monoclinic AuMg2Pt6 (space group C2/m, monoclinic) was studied in ML-r2SCAN, where its ħω_p equals 3.85 eV.
orthorhombic Rh2ZnIn2 (space group Immm, orthorhombic) was studied in ML-r2SCAN, where its ħω_p equals 5.65 eV.
Within ML-r2SCAN, tetragonal La3Rh8Sn (space group P4/mmm, tetragonal) is found to have a ħω_p of 3.58 eV.
tetragonal Sc2CoAg3 (space group P4/mmm, tetragonal) was studied in ML-r2SCAN, where its ħω_p equals 3.62 eV.
Within ML-r2SCAN+rVV10, monoclinic La6AsTe3S2 (space group C2/m, monoclinic) is found to have a ħω_p of 2.80 eV.
Within ML-r2SCAN, orthorhombic Mn7Ir7Au4 (space group P212121, orthorhombic) is found to have a ħω_p of 2.39 eV.
tetragonal TlAsSe2 (space group P4/mmm, tetragonal) was studied in ML-r2SCAN+rVV10, from the Fermi surface, where its ⟨ħω_p⟩ equals 3.68 eV.
NiPtPO6 (space group C2/c) was studied in ML-r2SCAN+U, where its ħω_p equals 1.00 eV.
Within ML-r2SCAN, tetragonal Er6H18PdRh2 (space group P4/mmm, tetragonal) is found to have a ħω_p of 3.21 eV.
tetragonal LaAg4In2 (space group I4/mmm, tetragonal) was studied in ML-r2SCAN, where its ħω_p equals 4.61 eV.
TaTi8Nb6SiPd2 (space group P63/mmc) was studied in ML-r2SCAN, where its ħω_p equals 2.26 eV.
Within ML-r2SCAN, Sc4V7C9 (space group Cm) is found to have a ħω_p of 2.23 eV.
Within ML-r2SCAN, monoclinic Ba16Ca2Mn8Cd3Pd4 (space group C2/m, monoclinic) is found to have a ħω_p of 1.23 eV.
Na3Au8Te2S4 (space group C2/m) was studied in ML-r2SCAN, where its ħω_p equals 1.91 eV.
Mg4NiPt2 (space group Fmmm) was studied in ML-r2SCAN, where its ħω_p equals 5.19 eV.
Within ML-r2SCAN, monoclinic Nb3AlV9Fe8Mo3 (space group C2/m, monoclinic) is found to have a ħω_p of 2.30 eV.
Sc2IrGa5 (space group I4/mmm) was studied in ML-r2SCAN, where its ħω_p equals 4.89 eV.
Within ML-r2SCAN, hexagonal Fe3Ge (space group P63/mmc, hexagonal) is found to have a ħω_p of 5.02 eV.
CaY3Si4 (space group P4/mmm) was studied in ML-r2SCAN, where its ħω_p equals 3.01 eV.
Sn5Si (space group C2/m) was studied in ML-r2SCAN, where its ħω_p equals 6.51 eV.
trigonal CaBaAs (space group P3m1, trigonal) was studied in ML-r2SCAN+rVV10, where its ħω_p equals 1.59 eV.
orthorhombic Hf3Ru2Co (space group Cmmm, orthorhombic) was studied in ML-r2SCAN, where its ħω_p equals 3.96 eV.
hexagonal MgGa2IrPd8Pt3 (space group P63/mmc, hexagonal) was studied in ML-r2SCAN, where its ħω_p equals 3.54 eV.
Within ML-r2SCAN, orthorhombic Mg2FeRhAl2 (space group Ibam, orthorhombic) is found to have a ħω_p of 2.56 eV.